Machine-learning estimates, not calculations

Calculations on P63/mmc Dy(0001) on F-43m GaP(110) with ML-estimated r2SCAN+rVV10 (remark: this method failed a lab check: work of separation) yield a work of separation of 2.5 J m⁻².
Calculations on cubic ZrB12(111) covered by hexagonal Ta2GaC(0001) with ML-estimated r2SCAN+rVV10 yield a work of separation of 7.9 J m⁻².
With ML-estimated r2SCAN+rVV10, we obtain for Pnma IrGe(011) on C2/c Cu6Sn5(001) a work of separation of 2.3 J m⁻².
With ML-estimated r2SCAN+rVV10, we obtain for P4/mmm SrNb4O6(001) on Fm-3m Ag(100) a work of separation of 1.2 J m⁻².
Calculations on P21/m ZrTe3(001) on Fm-3m ScS(100) with ML-estimated r2SCAN+rVV10 yield a work of separation of 0.8 J m⁻².
With ML-estimated r2SCAN+rVV10, we obtain for B2 VTc(110) covered by rock-salt PaN(111) a work of separation of 4.4 J m⁻².
With ML-estimated r2SCAN+rVV10, we obtain for cubic PbTe(111) covered by antifluorite K2S(111) a work of separation of 0.5 J m⁻².
With ML-estimated r2SCAN+rVV10, we obtain for perovskite LaLuO3(001) covered by tetragonal ZnSnAs2(110) a work of separation of 1.3 J m⁻².
With ML-estimated r2SCAN+rVV10, we obtain for fcc Pt(110) covered by cubic ErSb(100) a work of separation of 3.2 J m⁻².
With ML-estimated r2SCAN+rVV10, we obtain for rhombohedral SrZrN2(10-14) covered by cubic Ca(111) (remark: this method failed a lab check: work of separation) a work of separation of 0.8 J m⁻².
With ML-estimated r2SCAN+rVV10, we obtain for orthorhombic OsAs2(010) covered by trigonal SiO2(10-10) a work of separation of 1.9 J m⁻².
Calculations on Imma BaPbO3(001) on Imma Zn2SnO4(010) [spinel (110)] with ML-estimated r2SCAN+rVV10 yield a work of separation of 1.6 J m⁻².
Calculations on trigonal BaZnO2(01-12) covered by cubic Fe3O4(100) with ML-estimated r2SCAN+rVV10 (remark: this method failed a lab check: work of separation) yield a work of separation of 1.8 J m⁻².
Calculations on rhombohedral RbLaSe2(10-14) covered by NaTl-type LiGa(110) with ML-estimated r2SCAN+rVV10 (remark: this method failed a lab check: work of separation) yield a work of separation of 0.6 J m⁻².
Calculations on A15 Nb3Au(110) covered by bcc W(110) with ML-estimated r2SCAN+rVV10 yield a work of separation of 5.2 J m⁻².
Calculations on rhombohedral InF3(10-14) covered by tetragonal MnIr(112) with ML-estimated r2SCAN+rVV10 (remark: this method failed a lab check: work of separation) yield a work of separation of 2 J m⁻².
With ML-estimated r2SCAN+rVV10, we obtain for tetragonal Cu2ZnGeS4(110) covered by monoclinic Cu2GeS3(010) a work of separation of 0.8 J m⁻².
Calculations on fcc Al(110) covered by monoclinic Ti8Se3(001) with ML-estimated r2SCAN+rVV10 yield a work of separation of 2.4 J m⁻².
Calculations on α-V2C(110) covered by β-Ta2N(10-10) with ML-estimated r2SCAN+rVV10 yield a work of separation of 5.1 J m⁻².
With ML-estimated r2SCAN+rVV10, we obtain for monoclinic Pt3Si(11-1) covered by hexagonal YCu5(0001) a work of separation of 3.9 J m⁻².
Calculations on P42/nmc ZrO2(001) on R-3m CuAlO2(01-12) with ML-estimated r2SCAN+rVV10 yield a work of separation of 1.5 J m⁻².
With ML-estimated r2SCAN+rVV10, we obtain for Pnnm Zr2Se(100) on P63/mmc SrIn2P2(0001) (remark: this method failed a lab check: work of separation) a work of separation of 1.5 J m⁻².
Calculations on P63/mmc Ti3Al(0001) on I41md NbP(101) with ML-estimated r2SCAN+rVV10 yield a work of separation of 4.2 J m⁻².
Calculations on Cmcm ZrSi(001) on P63/mmc Er(10-10) with ML-estimated r2SCAN+rVV10 yield a work of separation of 2.7 J m⁻².